compound & functional & ΔG_seg at grain boundaries [eV] \\
\hline
Ta solute in Ti at 650 K & ML-r2SCAN meta-GGA & -0.2 \\